At the ML-r²SCAN level, CaLaY2O5 (P4/mmm) shows a ρ_0λ product of 43 ×10⁻¹⁶ Ω m².
At the ML-r²SCAN level, VCuNi (P63mc) shows a ρ_0λ product of 13 ×10⁻¹⁶ Ω m².
According to ML-r²SCAN, AgZn4Ge (F-43m) has a ρ_0λ product of 10 ×10⁻¹⁶ Ω m².
At the ML-r²SCAN level, Y2In12Cu15Ni17Rh3 (P-1) shows a ρ_0λ product of 16 ×10⁻¹⁶ Ω m².
According to ML-r²SCAN, Ta3IrN (Cmcm) has a ρ_0λ product of 14 ×10⁻¹⁶ Ω m².
At the ML-r²SCAN level, Sr2ZnGe3 (Fmmm) shows a ρ_0λ product of 24 ×10⁻¹⁶ Ω m².
At the ML-r²SCAN level, BaMgPtZn2 (Imm2) shows a ρ_0λ product of 16 ×10⁻¹⁶ Ω m².
According to ML-r²SCAN, ordered La3SbSe1.5S0.5 (P3m1) has a ρ_0λ product of 31 ×10⁻¹⁶ Ω m².
According to ML-r²SCAN, Pt2CoAl (P4/mmm) has a ρ_0λ product of 17 ×10⁻¹⁶ Ω m².
According to ML-r²SCAN, Sr2IrSi2 (C2/m) has a ρ_0λ product of 29 ×10⁻¹⁶ Ω m².
At the ML-r²SCAN level, LaMg19CdW (I4/mmm) shows a ρ_0λ product of 26 ×10⁻¹⁶ Ω m².
According to ML-r²SCAN, Ca2Ag3Ge2As (Pc) has a ρ_0λ product of 33 ×10⁻¹⁶ Ω m².
According to ML-r²SCAN, Ho2NiGe6 (Amm2) has a ρ_0λ product of 23 ×10⁻¹⁶ Ω m².
According to ML-r²SCAN, ZnIn3Ga2 (C2/m) has a ρ_0λ product of 12 ×10⁻¹⁶ Ω m².
At the ML-r²SCAN level, TmSnSi (P4/nmm) shows a ρ_0λ product of 14 ×10⁻¹⁶ Ω m².
According to ML-r²SCAN, SrFeNiP2 (I-4m2) has a ρ_0λ product of 24 ×10⁻¹⁶ Ω m².
According to ML-r²SCAN, Y2PdCu2 (C2/m) has a ρ_0λ product of 18 ×10⁻¹⁶ Ω m².
At the ML-r²SCAN level, Ca2Al3Cu5Ni3 (P-3) shows a ρ_0λ product of 12 ×10⁻¹⁶ Ω m².
According to ML-r²SCAN, Rh6CuZn5 (Immm) has a ρ_0λ product of 9 ×10⁻¹⁶ Ω m².
At the ML-r²SCAN level, Sb2NiGa (I-4m2) shows a ρ_0λ product of 14 ×10⁻¹⁶ Ω m².
According to ML-r²SCAN, Ca2Ni3RhSi4 (P-4m2) has a ρ_0λ product of 14 ×10⁻¹⁶ Ω m².
According to ML-r²SCAN, CaRh2Ir (Cmmm) has a ρ_0λ product of 8 ×10⁻¹⁶ Ω m².
According to ML-r²SCAN, Cr8Ir5Pt5Au2 (Pm) has a ρ_0λ product of 17 ×10⁻¹⁶ Ω m².
According to ML-r²SCAN, Y4Zr4GaB3Se9 (Cm) has a ρ_0λ product of 78 ×10⁻¹⁶ Ω m².